Estimated by a model fitted to DFT

α-quartz silicon(IV) oxide (space group P3$_2$21, no. 154), hydrogen interstitial migration, 1+ charge state | ML-predicted DFT-r2SCAN | migration barrier: 0.54 eV
monoclinic HfO2 (space group P21/c), Ag on Hf's site next to Na on Hf's site | ML-DFT-HSE06 (remark: shallow levels aren't counted) | trap level E$_t$ − E$_v$ (2-/3-): 1.9 eV
hexagonal lanthanum sesquioxide, strontium atom occupying a lanthanum lattice site next to a niobium atom occupying a lanthanum lattice site | estimated DFT-HSE06 (remark: shallow levels aren't counted) | acceptor ionization energy (0/-): 3.99 eV
MgO (space group Fm-3m), In on Mg's site next to a vacancy of O | ML-predicted DFT-HSE06 | E$_b$ for neutral pair from neutral constituents (isolated defects minus complex): 1.44 eV
diamond-cubic elemental silicon (space group Fd$\bar{3}$m, no. 227), germanium interstitial migration, 2- charge state | estimated DFT-HSE06 | migration barrier: 0.84 eV
4H-carborundum, phosphorus atom occupying a silicon lattice site next to a cadmium atom occupying a silicon lattice site | surrogate DFT-HSE06 | E$_b$ for Cd$_{\mathrm{Si}}^{-}$ + P$_{\mathrm{Si}}^{+}$ → (Cd$_{\mathrm{Si}}$–P$_{\mathrm{Si}}$)$^{0}$ (isolated defects minus complex): 0.66 eV
rutile tin(IV) oxide (space group P4$_2$/mnm, no. 136), molybdenum atom occupying a tin lattice site next to a gallium atom occupying a tin lattice site | ML-predicted DFT-HSE06 | E$_b$ for Ga$_{\mathrm{Sn}}^{-}$ + Mo$_{\mathrm{Sn}}^{2+}$ → (Ga$_{\mathrm{Sn}}$–Mo$_{\mathrm{Sn}}$)$^{+}$ (isolated defects minus complex): 1.07 eV
corundum (aluminum(III) oxide), germanium atom occupying an aluminum lattice site next to a beryllium atom occupying an aluminum lattice site | ML-DFT-HSE06 (remark: shallow levels aren't counted) | trap level E$_t$ − E$_v$ (+/0): 0.7 eV